The numbers that follow are not calculations or measurements: all are machine-learned estimates of what the specified method would give. Some random noise has been added.

Density functional theory with ML-hybrid DFT (HSE06) puts the association energy (neutral pair from neutral constituents, energy cost of separating the pair) for substitutional Se on the As site adjacent to substitutional Cr on the B site in cubic boron monoarsenide at 0.57 eV.
Estimated solute segregation energy (energy with the dopant at its preferred interface site less that with it in the semiconductor) for Al on a host lattice site at the Ge (110) face beneath a layer of TaSi2 (remark: an idealized interface) (ML-DFT (r2SCAN)): -0.4 eV.
We consider a hydrogen–sodium defect pair (H_Te–Na_i) in CdTe, for which the ML-hybrid DFT (HSE06) Eb for neutral pair from neutral constituents (positive if bound) is 1.1 eV.
The ML-hybrid DFT (HSE06) number for the binding energy E$_{b}$ for neutral defects (energy cost of separating the pair) of the (Pd$_\text{i}$–F$_\text{O}$) defect complex in HfZrO$_{4}$ (No. 7, compositionally ordered alloy) is 0.7 eV.
The relaxed work of adhesion for a film of TiN (001) on α-MoB-type MoB (112) with 6.5e14 Mn atoms per square centimetre at the interface (remark: this method has passed no lab check, and failed one on pairs that react), according to ML-r2SCAN+rVV10, is 3.4 J/m^2.
The ML-DFT (r2SCAN) data give the interfacial work of separation for Sb (0001)/Nb-terminated aluminium diboride-type NbB2 (0001) with 5.5e14 atoms/cm² of Cl between film and substrate (remark: not checked against measurements) as 0.0 J/m^2.
ML-DFT (r2SCAN) work of separation (relaxed separated slabs minus the joined interface, per unit area, with the impurity on its preferred side) for Ni (111) bonded to bixbyite-type Y2O3 (110) with S impurities at 6.3e14 cm⁻² in between (remark: not checked against measurements): 0.6 J/m^2.
Q: What is the ML-DFT (r2SCAN) segregation energy (minimum dopant energy over interface sites minus its energy within the semiconductor) for an extra S atom between lattice sites in the interfacial region of TaRh3/Si (110) (remark: an idealized interface)? A: about -0.90 eV.
Estimated dopant segregation energy (positive if the dopant prefers the semiconductor interior to every interface site) for the Zr_i defect at the interface of Y (hcp) on Si (110) (remark: an idealized interface) (ML-DFT (r2SCAN)): -3.6 eV.
For interstitial Sc placed at the PtSi-on-SiGe (110) interface (remark: an idealized interface), the ML-DFT (r2SCAN) dopant segregation energy (best interface site relative to the semiconductor interior, negative if the interface is preferred) is about -2.85 eV.
In the case of interstitial Ni at the interface of RhGe (MnP type) on Si (001) (remark: an idealized interface), the interfacial dopant segregation energy from ML-DFT (r2SCAN) is -1.2 eV.
In ML-DFT (r2SCAN), the dopant segregation energy (positive if the dopant prefers the semiconductor interior to every interface site) associated with the amorphous HfTiO4/Si (001) heterointerface hosting As substituting for Si (remark: an idealized interface; a learned potential made the glass) is -0.5 eV.
The ML-DFT (r2SCAN) functional places the segregation energy for a single Be atom replacing Si sitting between the RuO2 (rutile type) film and the SiGe (001) surface (remark: an idealized interface) at -0.84 eV.
The ML-hybrid DFT (HSE06) prediction for the complex binding energy (neutral pair from neutral constituents, isolated defects minus complex) of a gold–chlorine defect pair (Au_Zn–Cl_i) in zinc-blende ZnTe is about 0.8 eV.
Modelling a single Cr interstitial at the interface that Si (111) forms with Hf5Si3 (remark: an idealized interface) with ML-DFT (r2SCAN), one finds that the best-site segregation energy is -3.24 eV.
This section concerns an interface holding 5.1 atoms/nm² of C between Sn (100) and ζ-Fe2N-type W2C (111) (remark: not checked against measurements), whose relaxed interfacial work of separation in ML-DFT (r2SCAN) is 1.29 J/m^2.
